| compound | method | remark | band offset VBM(first layer) − VBM(second layer) [eV] |
|---|---|---|---|
| InAs/In0.3125Al0.6875As0.5Sb0.5 on InAs(001) | ML-HSE06 + spin-orbit coupling | this method failed a lab check | -0.09 |
| InxAl1−xSb (x = 0.0625)/InxAl1−xAs (x = 0.25) heterojunction on AlAs0.25Sb0.75(001) | ML-HSE06 + spin-orbit coupling | this method failed a lab check | 0.54 |
| In0.25Ga0.75As0.8125Sb0.1875/InxAl1−xP (x = 0.875) heterojunction on InP(110) | ML-HSE06 + spin-orbit coupling | this method failed a lab check | 0.70 |
| In0.9375Ga0.0625As/In0.25Al0.75Sb on InAs(001) | ML-HSE06 + spin-orbit coupling | this method failed a lab check | -0.41 |
| InxAl1−xP (x = 0.3125)/Al0.5625Ga0.4375As0.75P0.25 heterojunction on GaAs(001) | ML-HSE06 + spin-orbit coupling | this method failed a lab check | -0.42 |
| In0.0625Al0.5Ga0.4375N/Mg0.25Cd0.125Zn0.625O on GaN(10−10) | ML-HSE06 + spin-orbit coupling | this method failed a lab check | -0.13 |
| In0.0625Al0.0625Ga0.875P/In0.0625Al0.8125Ga0.125P heterojunction on GaP(001) | ML-HSE06 + spin-orbit coupling | this method failed a lab check | 0.42 |
| AlSb/In0.875Ga0.125As0.4375P0.5625 heterojunction on GaSb(001) | ML-HSE06 + spin-orbit coupling | this method failed a lab check | 0.27 |
| In0.25Ga0.75As0.4375P0.5625/Al0.25Ga0.75As0.75Sb0.25 heterojunction on GaAs(001) | ML-HSE06 + spin-orbit coupling | this method failed a lab check | -0.49 |
| InxGa1−xSb (x = 0.6875)/In0.25Al0.4375Ga0.3125Sb heterojunction on GaSb(001) | ML-HSE06 + spin-orbit coupling | this method failed a lab check | 0.31 |
| AlxGa1−xAs (x = 0.6875)/AlAs1−xPx (x = 0.5) heterojunction on AlAs0.5P0.5(001) | ML-HSE06 + spin-orbit coupling | this method failed a lab check | 0.51 |
| Al0.875Ga0.125P0.0625Sb0.9375/GaSb heterojunction on ZnTe(001) | ML-HSE06 + spin-orbit coupling | this method failed a lab check | -0.44 |
| HgxZn1−xSe (x = 0.6875)/AlxGa1−xAs (x = 0.75) heterojunction on AlP0.75Sb0.25(001) | ML-HSE06 + spin-orbit coupling | this method failed a lab check | 0.20 |
| InxGa1−xAs (x = 0.8125)/Zn0.4375Cd0.5625S0.4375Se0.5625 heterojunction on Zn0.6875Cd0.3125S(001) | ML-HSE06 + spin-orbit coupling | this method failed a lab check | 1.29 |
| InxGa1−xP (x = 0.75)/ZnSe heterojunction on ZnSe0.5Te0.5(001) | ML-HSE06 + spin-orbit coupling | this method failed a lab check | 0.35 |
| InxAl1−xAs (x = 0.75)/In0.75Al0.25As0.1875P0.8125 heterojunction on Al0.1875Ga0.8125Sb(110) | ML-HSE06 + spin-orbit coupling | this method failed a lab check | 0.18 |
| InxAl1−xAs (x = 0.5625)/In0.125Al0.875As0.5Sb0.5 heterojunction on Cd0.125Mg0.875Se(001) | ML-HSE06 + spin-orbit coupling | this method failed a lab check | -0.30 |
| MgSe0.75Te0.25/In0.3125Al0.6875As0.25Sb0.75 on InAs(001) | ML-HSE06 + spin-orbit coupling | this method failed a lab check | -1.65 |
| InxAl1−xSb (x = 0.125)/In0.3125Al0.6875As0.25Sb0.75 heterojunction on GaSb(001) | ML-HSE06 + spin-orbit coupling | this method failed a lab check | 0.06 |
| Si1−xGex (x = 0.21875)/Si1−xGex (x = 0.65625) heterojunction on Si(001) | ML-HSE06 + spin-orbit coupling | this method failed a lab check | -0.46 |
| In0.3125Ga0.6875As0.4375P0.5625/AlxGa1−xAs (x = 0.1875) heterojunction on GaAs(001) | ML-HSE06 + spin-orbit coupling | this method failed a lab check | -0.10 |
| Ge/AlxGa1−xAs (x = 0.375) heterojunction on InP(001) | ML-HSE06 + spin-orbit coupling | this method failed a lab check | 0.72 |
| GaSb/CdS1−xSex (x = 0.75) heterojunction on InAs(001) | ML-HSE06 + spin-orbit coupling | this method failed a lab check | 1.52 |
| AlxGa1−xAs (x = 0.375)/Zn0.5625Cd0.4375S0.9375Te0.0625 heterojunction on Ge(110) | ML-HSE06 + spin-orbit coupling | this method failed a lab check | 1.04 |
| In0.8125Ga0.1875As0.5625P0.4375/InxAl1−xP (x = 0.875) heterojunction on GaSb(001) | ML-HSE06 + spin-orbit coupling | this method failed a lab check | 0.22 |
| InxAl1−xAs (x = 0.8125)/InxGa1−xAs (x = 0.4375) heterojunction on GaSb(001) | ML-HSE06 + spin-orbit coupling | this method failed a lab check | -0.23 |
| InAs1−xPx (x = 0.9375)/AlAs1−xSbx (x = 0.4375) heterojunction on In0.75Al0.25As(001) | ML-HSE06 + spin-orbit coupling | this method failed a lab check | -0.30 |
| AlP1−xSbx (x = 0.25)/InxGa1−xP (x = 0.125) heterojunction on GaAs(110) | ML-HSE06 + spin-orbit coupling | this method failed a lab check | 0.03 |
| Cd0.9375Mg0.0625S/InAs0.1875P0.8125 on GaAs0.3125Sb0.6875(001) | ML-HSE06 + spin-orbit coupling | this method failed a lab check | -1.01 |
| InxAl1−xN (x = 0.3125)/AlN heterojunction on GaN(0001) | ML-HSE06 + spin-orbit coupling | this method failed a lab check | 0.51 |
| In0.8125Al0.1875P/In0.0625Al0.3125Ga0.625As on In0.5Al0.5P(001) | ML-HSE06 + spin-orbit coupling | this method failed a lab check | -0.33 |
| InAs1−xSbx (x = 0.1875)/CdS0.25Se0.625Te0.125 heterojunction on Al0.875Ga0.125Sb(110) | ML-HSE06 + spin-orbit coupling | this method failed a lab check | 0.92 |